A machine-learned model estimated all of the following values to approximate the stated functional; they are not calculations or measurements. Some random noise has been added.

Q: What is the estimated HSE06 pair binding energy for one Pt atom in an interstitial position immediately neighbouring one Ti atom in place of a host Ge atom in Ge (Fd-3m) (remark: all defects neutral)? A: 2.1 eV.
Using estimated HSE06, we find that the neutral binding energy (referenced to the two isolated neutral defects, positive if pairing is favoured) for Ag occupying one Mo site as a nearest neighbour of one vanadium atom adsorbed on the sheet in monolayer MoSe2 is 3.3 eV.
With estimated HSE06, the binding energy (neutral pair relative to its separate neutral parts, positive if bound) for a complex of a single Ti atom replacing Si and a substitutional Ga atom at nearest-neighbour separation in Si is 0.3 eV.
Estimated HSE06 sequential binding energy (energy with which the preformed neutral cluster holds one further neutral interstitial) for Mn at an interstitial site attached to a cluster of four Sn substituted next to a vacancy in Ge (Fd-3m): about 2.29 eV.
